Neural-network predictions for possibly hypothetical materials (not first-principles results):

ML-r2SCAN+rVV10 with HSE06 band edges run on B-type pentoxide-structured Ta2O5(111) with a CoAl(110) overlayer finished: Ec − EF at the interface = 0.94 eV